ML estimates for possibly hypothetical materials (not first-principles results)

We ran ML-r2SCAN+rVV10 on the Sr-Sc-Bi compound Sr3ScBi3 in C2/m and found that its energy of formation is -1.02 eV/atom. We ran ML-DFT-r2SCAN on Ba2SF2 (10-11) in P-3m1 and found that its ionization energy is 4.63 eV. We ran ML-DFT-r2SCAN on the neutral N vacancy in V4Ta2N (vanadium tantalum nitride) in Fd-3m (N-rich) and found that its defect formation energy is 4.29 eV. We ran ML-DFT-HSE06 on Li2BO2(OH) in P-1 and found that its electronic permittivity is 2.26. When Cs2SeS in P21/c is calculated with ML-r2SCAN+rVV10, the mean electron mass is 0.95 m_e. We ran ML-r2SCAN+rVV10 with HSE06 band edges on the Hf (0001)–1L-GeSe interface (remark: this method failed a lab check) and found that its electron barrier is 1.15 eV. When ZnMoO4 (zinc molybdate) in I-4 is calculated with ML-r2SCAN, quasi-harmonic to first order, the mean linear thermal expansion at 300 K by r2SCAN is 12.9 10⁻⁶/K. When the (101) surface of ErNb2AlGe2 in I4/mcm is calculated with an ML model of the study of adsorption in HSE06 (starting from r2SCAN's structures), the adsorption energy of CO by HSE06 is -2.40 eV. We ran ML-r2SCAN+rVV10 with HSE06 band edges on rhombohedral NaHoS2 (0001) on top of paraelectric K2SeO4 (100) (remark: 4f levels left out) and found that its valence offset (film less substrate) is 2.65 eV. We ran ML-DFT-r2SCAN on amorphous Si-Ta-Ti-O (cation ratio Si:Ta:Ti = 65:26:9) (remark: a learned potential made the glass) and found that its formation energy is -2.94 eV/atom. When amorphous indium-arsenic-tellurium-selenium (3 at.% In, 12 at.% As, 79 at.% Te and 6 at.% Se) is calculated with ML-r2SCAN+rVV10 (remark: a learned potential made the glass), the formation energy is 0.09 eV/atom. We ran ML-r2SCAN+rVV10 with HSE06 band edges on the Ga (010)–1L-WSi2N4 interface (remark: this method failed a lab check) and found that its electron barrier is 1.43 eV. When the (001) surface of NbPt2 in P4/mmm is calculated with an ML model of the study of adsorption in HSE06 (starting from r2SCAN's structures), the adsorption energy of H by HSE06 is -0.52 eV. We ran ML-r2SCAN+rVV10 with HSE06 band edges on F at the Se position in HfSe3 (hafnium triselenide) in P21/m (remark: further charges may be stable) and found that its transition level above valence band (+1/0) is 0.92 eV. When CsCa2AgSnTe (423) in P1 is calculated with ML-DFT-r2SCAN, the ionization energy is 2.90 eV. We ran ML-r2SCAN+rVV10 with HSE06 band edges on a cubic ZrIr3 (110) contact to Cu2PtS3 (010) [Cc] (remark: this method failed a lab check) and found that its electron barrier is 0.40 eV.